- Li2Sn2Se3 [C2/c]: ML-rev-vdW-DF2 D_calc 4.7 g/cm^3
- Mg3In4Ga [I4/mmm]: ML-r2SCAN stiffness coefficient c33 63 GPa
- Zn3Ru2 [I4/mmm]: ML-r²SCAN+rVV10 solar energy absorption of an opaque layer 42 %
- Ag2Ru2O5 [P1]: ML-r2SCAN largest atomic magnetic moment 0.9 Bohr magnetons